Estimates for ideal, clean interfaces

When Ti2C(110) on a hexagonal NbN(10-12) substrate is calculated with ML-predicted r2SCAN+rVV10, the W_sep is 4.5 J/m². We ran ML-predicted r2SCAN+rVV10 on Mo2C(010) on an Ag(110) substrate and found that its W_sep is 2.6 J/m². When Ir2Si(001) on an AlTi4N3(0001) substrate is calculated with ML-predicted r2SCAN+rVV10, the W_sep is 5.5 J/m². We ran ML-predicted r2SCAN+rVV10 on TiAl(110) on a Pt2Si(112) substrate and found that its W_sep is 3.5 J/m².